These calculated values have been blurred a little, so none is exact

Within approximate HSE06, N on O's site next to Ta on Hf's site in polar orthorhombic HfO2 in Pca21 (remark: some electrons of N_O–Ta_Hf(-8) may be the host's own; N_O–Ta_Hf(-8) may not be converged; some electrons of Ta_Hf(-5) may be the host's own; Ta_Hf(-5) may not be converged) is found to have a binding energy associated with N_O(-1) + Ta_Hf(-5) + 2 e⁻ → N_O–Ta_Hf(-8) of -0.61 eV.
The In_Ge-S_Ge complex in diamond-cubic Ge in Fd-3m was studied in approximate HSE06 (remark: a level of In_Ge–S_Ge(-1) may be missing), where its pair binding energy at total charge -1 equals 0.67 eV.
An extra Li atom between lattice sites adjacent to substitutional C on the O site in α-quartz SiO2 was studied in approximate HSE06, where its pair binding energy (C_O(-2) + Li_i(+1) → C_O–Li_i(-1)) equals 2.59 eV.
Within approximate HSE06, a complex of a single Ge atom replacing Zr and Sr on the Zr sublattice at nearest-neighbour separation in monoclinic ZrO2 (remark: the host may rearrange around Ge_Zr–Sr_Zr(0); the host may rearrange around Sr_Zr(0)) is found to have a binding energy (positive if they attract) (Ge_Zr(0) + Sr_Zr(0) → Ge_Zr–Sr_Zr(0)) of 1.17 eV.
The H_i defect next to Si at a site normally held by As in zinc-blende GaAs was studied in approximate HSE06, where its pair binding energy for a Fermi level at mid-gap equals 0.77 eV.
The nearest-neighbour configuration of Zn occupying one Ga site and Ca at a site normally held by Ga in wurtzite GaN was studied in approximate HSE06 (remark: the host may rearrange around Ca_Ga–Zn_Ga(+1)), where its binding energy (positive if they attract) (Ca_Ga(+1) + Zn_Ga(0) → Ca_Ga–Zn_Ga(+1)) equals 0.97 eV.
A complex of Ca substituting for Ga and a Li interstitial in β-Ga2O3 was studied in approximate HSE06, where its binding energy (positive if they attract) (Fermi level at the host's own trapped hole's level) equals -0.01 eV.
W on Hf's site next to a vacancy of Zr in HfZrO4 in Pc (an ordered alloy) was studied in approximate HSE06 (remark: v_Zr can rearrange into a lower defect; a level of W_Hf–v_Zr may be missing), where its reaction energy gain for W_Hf(+2) + v_Zr(-2) → W_Hf–v_Zr(0) equals 1.02 eV.